1. Sc2YLaB6 [No. 58]: ML-r2SCAN imaginary part of the dielectric constant due to interband transitions at 0.5 eV 41.4